Machine-learning estimates, not calculations

When an iron–nitrogen defect pair (Fe_B–N_B) in h-BN (space group P6_3/mmc) is calculated with estimated HSE06 (remark: shallow levels aren't counted), the (+/0) charge transition level above the VBM is 1.89 eV.
When a selenium–copper defect pair (Se_O–Cu_i) in monoclinic HfO2 is calculated with ML-estimated HSE06 (remark: shallow levels aren't counted), the (8+/6+) charge transition level above the VBM is 0.37 eV.
We ran ML-estimated HSE06 on B on Si's site next to Ru on C's site in 4H-SiC (space group P63mc) (remark: shallow levels aren't counted) and found that its (3+/2+) charge transition level above the VBM is 1.12 eV.
When a vacancy–manganese defect pair (V_Ge–Mn_i) in diamond-cubic Ge (space group Fd-3m) is calculated with ML-HSE06 (remark: shallow levels aren't counted), the (0/-) charge transition level above the VBM is 0.11 eV.